Estimated by a model fitted to DFT

| crystal | space group | system | functional | result |
|---|---|---|---|---|
| wurtzite AlN | P63mc | As on Al's site next to Zn on Al's site | ML-predicted HSE06 | E_bind (n-type limit, E_F = E_c, > 0 is attractive) -0.72 eV |
| cubic yttrium(III) oxide | Ia-3 | Ta atom occupying an Y lattice site neighboring a Si atom occupying an O lattice site (TaY–SiO) | ML-estimated HSE06 | E_bind (Si_O⁺⁴ + Ta_Y⁺² -> (Si_O-Ta_Y)⁺⁶, > 0 is attractive) -0.97 eV |
| wurtzite GaN | P63mc | B on Ga's site next to interstitial K | ML-HSE06 | E_bind (neutral defects, > 0 is attractive) 0.34 eV |
| θ-aluminium oxide | C2/m | Se interstitial migration, q = +2 | ML-predicted r2SCAN | migration barrier 0.58 eV |